According to ML-HSE06 hybrid DFT, Na8Nb2WS12 [No. 9] has an estimated electronic band gap of 2.6 eV.
At the ML-HSE06 hybrid DFT level, Ca2DyRuO6 [No. 12] (remark: 4f levels left out) shows an estimated electronic band gap of 2.4 eV.
According to ML-HSEsol, Mg2SnO4 [No. 227] has an estimated electronic band gap of 3.9 eV.
According to ML-GW (G0W0 from r²SCAN), SrCaCuScO3S [No. 129] has an estimated electronic band gap of 3.1 eV.